Properties predicted by machine learning for possibly hypothetical materials (not simulated directly).

- NaMg14AlO16 [P-1]: ML-DFT-r2SCAN rigidity modulus 129 GPa
- In0.1875Al0.8125Sb/In0.5625Al0.4375As on InP(001): ML-HSE06+SOC (remark: this method failed a lab check) valence band offset of In₀.₁₈₇₅Al₀.₈₁₂₅Sb with respect to In₀.₅₆₂₅Al₀.₄₃₇₅As 0.84 eV
- CsInTe₂ [I4/mcm, #140]: ML-DFT-r2SCAN rigidity modulus 10.3 GPa
- bilayer MgMoTeO₆: ML-r2SCAN+rVV10 (remark: this method failed a lab check) work of adhesion 0.513 J/m^2
- Na₃CoH₆ [Pnma, #62]: ML-DFT-r2SCAN predicted VBM–CBM gap 2.60 eV
- amorphous Zr74Ni26: ML-DFT-r2SCAN (remark: a learned potential made the glass) ΔE_form -0.13 eV per atom
- BaYCo4P4 [P4/mmm], (210) surface: ML-DFT-r2SCAN energy of carbon adsorption with the regularized-restored SCAN (r²SCAN) functional 2.66 eV
- CsMoH₂Cl₈ [P-1, #2]: ML-r2SCAN+U m_e* 4.7 m_0
- Ba₂USi₂TeO₁₂ [P2₁/c, #14]: ML-DFT-HSE06 predicted VBM–CBM gap 4.26 eV
- Zn₂WO₄ [C2/c, #15], Al-on-Zn substitution (AlZn), in the growth that favours it most: ML-r2SCAN with HSE06 band edges (remark: further charges may be stable) formation energy with the Fermi level at midgap 2.03 eV
- Cd4TeSe3 [Pmm2], interstitial H: ML-DFT-HSE06 (remark: further charges may be stable) (+/0) donor level above the valence band 1.28 eV
- CsPbAs [R3m, #160]: ML-r2SCAN+rVV10 m_e* 0.34 m_0
- Rb₂TeCl₆(110) covered by BaTe(100): ML-r2SCAN+rVV10 with HSE06 band edges valence band offset of BaTe with respect to Rb₂TeCl₆ 2.36 eV
- CsK₂RbCd₂Cl₈ [P2₁/c, #14]: ML-r2SCAN+rVV10 effective hole mass 6.7 m_0
- monolayer GeS on a Pb(100) electrode: ML-r2SCAN+rVV10 with HSE06 band edges (remark: this method failed a lab check) electron barrier height 0.88 eV
- C₁₈H₃₈N₄O₇ [C2, #5]: ML-r2SCAN+rVV10 rigidity modulus 6.9 GPa